The following values are all machine-learning estimates of the named functional's results, rather than calculations or measurements. Some random noise has been added.

According to ML-estimated HSE, the binding energy Eb for neutral defects (energy released on pairing) for the Se-S pair (SeGe–SGe) in Ge equals about 2.0 eV.
In this work, the binding energy (energy released on pairing) for neutral pair from neutral constituents for Bi on Ce's site next to Cu on Ce's site in ceria (CeO2) (Fm-3m) at the ML-estimated HSE level is 1.98 eV.
Modelling N on the Si sublattice at the junction of Ti2N and Si(001) (remark: an idealized interface) with ML-estimated r²SCAN, one finds that the interface segregation energy is -2.8 eV.
The ML-estimated r2SCAN+rVV10 data give the relaxed work of separation (cost per unit area of detaching the film, with the impurity on the more favourable face) for the Ag(111)/rutile-type RuO2(101) interface after the addition of Cl at an areal density of 3.1 nm^-2 (remark: this method has passed no lab check, and failed one on pairs that react) as about 0.69 J m-2.
